Approximate values: calculated results with some random noise added.

The value we adopt for the approximate r²SCAN segregation energy per point defect of the S-doped Cu Σ13(320) GB (S_i at site 1 + S_Cu at the open site) is about -1.1 eV.
In this work, the segregation energy per point defect for a Σ19(331) grain boundary in Rh, second form, with O for its tight atom at the approximate r²SCAN level is -1.46 eV.
We report the approximate r²SCAN segregation energy per point defect for a Σ7(123) copper grain boundary containing an interstitial oxygen impurity at site 2 as about -0.48 eV.
Property: segregation energy per point defect; system: a Σ5(310) grain boundary in Mo with P in hole 1 and Cl for its roomy atom; approximate r²SCAN value: -1.90 eV.
Turning to a Σ9(221) grain boundary in Cu with O in hole 1 and S for its tight atom, the approximate r²SCAN segregation energy per point defect amounts to about -0.47 eV.
We report the approximate r²SCAN segregation energy per point defect for a Σ5(210) boundary in iridium modeled in a 2-fold cell with P occupying interstice 1 and B occupying interstice 2 as about -1.8 eV.
The approximate r²SCAN value of the segregation energy per point defect for a Σ3 twist (110) grain boundary in Mo with N in hole 2 is -1.4 eV.
The entry for the Mo Σ5(310) GB with a vacancy at its small-volume site records the approximate r²SCAN (Ansatz, on a learned potential's structure, grain ang: 20, mesh ang: 45, relaxed ang: 14) segregation energy per point defect as -3.17 eV.
